{"formula": "AgCu2TaS4", "sg": "No. 111", "case": "Ag_S + S_Ag antisite pair, charge: 0", "xc": "ML-r²SCAN+rVV10", "formation energy of a pair of neighbouring anti-site defects [eV]": 4.05}
{"formula": "Ba16Zr7MoO32", "sg": "P4/mmm", "xc": "ML-r2SCAN", "hole effective mass mp* [m₀]": 11.9}
{"formula": "Cs3PO4", "sg": "No. 198", "case": "vacant O site (VO), growth conditions giving the lowest defect formation energy", "xc": "ML-r²SCAN with HSE06 band edges", "remark": "further charges may be stable", "formation energy ΔEf with the Fermi level at the center of the bandgap [eV]": 0.54}
{"formula": "NiAl(110) on Sr2TiO4(001) (K2NiF4 structure)", "xc": "ML-r²SCAN+rVV10 with HSE06 band edges", "n-type barrier height [eV]": 0.11}
{"formula": "Cc Cu2SiSe3(010) on C2/m MgV2O6(001)", "xc": "ML-r²SCAN+rVV10 with HSE06 band edges", "valence band discontinuity ΔEv (positive if higher in the film) [eV]": 2.88}
{"formula": "K2MnGeF6", "sg": "No. 148", "xc": "ML-r²SCAN+U", "me* [m₀]": 1.11}
{"formula": "Co19Ni3As16", "sg": "Pm", "case": "(100) surface", "xc": "ML-RPBE", "E_ads of CO (RPBE) [eV]": -1.65}
{"formula": "V3Zn2Cr3C", "sg": "No. 148", "xc": "ML-r²SCAN, quasi-harmonic to first order", "r2SCAN-calculated average linear thermal expansivity at T = 300 K [ppm/K]": 9.6}
{"formula": "Nb0.6Si0.4O2.3/4H-SiC stack", "xc": "ML-r²SCAN with hybrid band edges", "remark": "a learned potential made the glass; this method failed a lab check", "CBO (barrier for electrons) [eV]": 0.26}
{"formula": "P3_121 Se(10-10) grown on F-43m GaP(110)", "xc": "ML-r²SCAN+rVV10", "remark": "this method failed a lab check", "ideal work of separation [J/m^2]": 0.50}
{"formula": "Li4CaHfAl", "sg": "No. 82", "xc": "ML-r2SCAN", "plasma energy [eV]": 2.49}
{"formula": "Ba2TiO4", "sg": "No. 14", "case": "Ba vacancy migration, ion charge: 2, path: the easiest", "xc": "ML-r²SCAN on a learned potential's paths", "diffusion energy barrier [eV]": 1.61}
{"formula": "RbOH·H2O", "sg": "No. 36", "case": "N-on-O substitution (NO)", "xc": "ML-r²SCAN with HSE06 band edges", "remark": "further charges may be stable", "acceptor ionization energy (0/-) [eV]": 2.36}
{"formula": "amorphous Zr86Ni14 oxide", "xc": "ML-r²SCAN+rVV10", "remark": "a learned potential made the glass", "ΔE_form [eV/atom]": -3.49}
{"formula": "(001) Mg2PN3 surface", "sg": "No. 64", "case": "from the bulk band edges", "xc": "ML-r2SCAN", "IP [eV]": 5.38}
{"formula": "(101) ScCoSi surface", "sg": "No. 62", "xc": "ML-RPBE", "RPBE-calculated hydrogen adsorption energy ΔE_H* [eV]": -0.90}
{"formula": "HfGa3/Si(110), with Se segregated at the interface", "xc": "ML-r²SCAN with HSE06 band edges", "remark": "this method failed a lab check", "n-type barrier height [eV]": 0.33}
{"formula": "Si3CS4", "sg": "Pnma", "case": "(001) surface", "xc": "ML-r2SCAN", "IP [eV]": 6.14}
{"formula": "Sb(0001) on top of PdSi(111)", "xc": "ML-r²SCAN+rVV10", "remark": "this method failed a lab check", "ideal work of separation [J/m^2]": 1.00}
{"formula": "NbNi2Te2S2", "sg": "R3", "xc": "ML-GW (G0W0@HSE06)", "predicted band-gap energy [eV]": 0.46}
{"formula": "ordered Ge0.125Si0.875", "sg": "No. 215", "case": "Al-on-Ge substitution (AlGe)", "xc": "ML-r²SCAN with HSE06 band edges", "remark": "further charges may be stable", "acceptor ionization energy (0/-) [eV]": 0.03}
{"formula": "Sr4GeSiS8", "sg": "No. 26", "xc": "ML-r²SCAN+rVV10", "E_form [eV/atom]": -1.76}
{"formula": "In(101) on top of YAlO3(010)", "xc": "ML-r²SCAN+rVV10 with HSE06 band edges", "n-type barrier height [eV]": 3.52}
{"formula": "fcc Pd", "case": "Hf as a dilute alloying solute", "xc": "ML-r2SCAN", "solution energy relative to the elemental solute [eV]": -3.78}